Machine-learning estimates, not calculations

Q: What does ML-estimated r2SCAN+rVV10 give for hexagonal Sc5Si3(0001)/hexagonal Cd(0001)?
A: The work of separation is 2 J/m2.

Q: What does ML-estimated r2SCAN+rVV10 give for rhombohedral Ti5Al2C3(0001)/orthorhombic YCuS2(100) (remark: this method failed a lab check: work of separation)?
A: The work of separation is 2.08 J/m2.

Q: What does ML-estimated r2SCAN+rVV10 give for W(110) (Im-3m)/tetragonal Na4OI2(001) (remark: this method failed a lab check: work of separation)?
A: The work of separation is 0.46 J/m2.

Task: estimate the ML-estimated r2SCAN+rVV10 result for P4/mmm Sr2Nb5O9(001) on Pnma CaH2(001) (remark: this method failed a lab check: work of separation).
Answer: work of separation 1.24 J/m2

Task: estimate the ML-estimated r2SCAN+rVV10 result for cubic YIr2(110)/tetragonal ZrSiSe(001).
Answer: work of separation 1.79 J/m2

Q: What does ML-estimated r2SCAN+rVV10 give for Pm-3m RuAl(110) on P63/m Si3N4(11-20) (remark: this method failed a lab check: work of separation)?
A: The work of separation is 3.16 J/m2.

Task: estimate the ML-estimated r2SCAN+rVV10 result for cubic ScS(100)/cubic YZn(110).
Answer: work of separation 1.26 J/m2

Task: estimate the ML-estimated r2SCAN+rVV10 result for cubic VN(100)/triclinic HfZrO4(110) [baddeleyite (110)] (remark: this method failed a lab check: work of separation).
Answer: work of separation 1.52 J/m2

Q: What does ML-estimated r2SCAN+rVV10 give for tetragonal NbTe4(100)/orthorhombic NiSi(011)?
A: The work of separation is 0.88 J/m2.

Task: estimate the ML-estimated r2SCAN+rVV10 result for tetragonal Fe2B(101)/tetragonal BaS3(100) (remark: this method failed a lab check: work of separation).
Answer: work of separation 1.86 J/m2

Task: estimate the ML-estimated r2SCAN+rVV10 result for hexagonal SrPd5(10-10)/tetragonal Zr3Ge(100).
Answer: work of separation 4.48 J/m2

Task: estimate the ML-estimated r2SCAN+rVV10 result for cubic Pb(100)/tetragonal AgInSe2(103) (remark: this method failed a lab check: work of separation).
Answer: work of separation 0.67 J/m2

Task: estimate the ML-estimated r2SCAN+rVV10 result for cubic RuAl(110)/rhombohedral KLaO2(10-14) (remark: this method failed a lab check: work of separation).
Answer: work of separation 0.79 J/m2

Q: What does ML-estimated r2SCAN+rVV10 give for Pm-3m BaSnO3(100) on F-43m CdTe(100)?
A: The work of separation is 0.78 J/m2.

Task: estimate the ML-estimated r2SCAN+rVV10 result for I4/mmm Ba2ZrO4(001) on Pnma SrZrO3(010).
Answer: work of separation 2.58 J/m2

Task: estimate the ML-estimated r2SCAN+rVV10 result for cubic CoSi(110)/hexagonal Ti5Si3(10-10).
Answer: work of separation 4.13 J/m2

Task: estimate the ML-estimated r2SCAN+rVV10 result for TaN(11-20) (P-6m2)/trigonal Ti2O(0001).
Answer: work of separation 4.88 J/m2

Q: What does ML-estimated r2SCAN+rVV10 give for cubic Ti2C(110)/cubic VTc(100)?
A: The work of separation is 5.03 J/m2.

Task: estimate the ML-estimated r2SCAN+rVV10 result for Fm-3m Al(100) on I4/mcm W2B(211).
Answer: work of separation 3.82 J/m2

Task: estimate the ML-estimated r2SCAN+rVV10 result for trigonal Ag2F(10-10)/hexagonal Hf2S(0001).
Answer: work of separation 4.16 J/m2

Q: What does ML-estimated r2SCAN+rVV10 give for Rh(001) on top of AlPO4(10−12) (remark: this method failed a lab check: a work of adhesion's change between two substrates)?
A: The work of separation is 0.98 J/m2.

Q: What does ML-estimated r2SCAN+rVV10 give for hexagonal Nb3S4(10-10)/cubic CdTe(110) (remark: this method failed a lab check: work of separation)?
A: The work of separation is 1.02 J/m2.

Task: estimate the ML-estimated r2SCAN+rVV10 result for K(110) on top of SnO(001) (remark: this method failed a lab check: a work of adhesion's change between two substrates).
Answer: work of separation 0.32 J/m2

Q: What does ML-estimated r2SCAN+rVV10 give for cubic Pd16S7(110)/cubic AgI(110) (remark: this method failed a lab check: work of separation)?
A: The work of separation is 1.13 J/m2.